Rh3 Yb1 (111̄) in C2/m
functional: ML-r2SCAN
surface energy: 1.90 J/m2

Ba2 C18 Ge1 In2 Ti20 (101̄0) in P31m
functional: ML-r2SCAN
surface energy: 1.59 J/m2

Cu1 F6 Nb1 (100) in P4₂/mcm
functional: ML-r2SCAN+rVV10
surface energy: 0.28 J/m2

Ir3 Te1 (0001) in R3̄m
functional: ML-r2SCAN+rVV10
surface energy: 0.20 J/m2

Ca1 Gd3 N8 Tb4 (131) in Cmmm
functional: ML-r2SCAN
surface energy: 1.06 J/m2

Mn2 Sc1 (202̄1) in P6₃/mmc
functional: ML-LDA
surface energy: 2.45 J/m2

Al3 Ta5 (001) in C2/m
functional: ML-r2SCAN
surface energy: 2.33 J/m2

Cu1 Sc6 Zn3 (013) in P2₁/m
functional: ML-r2SCAN
surface energy: 1.45 J/m2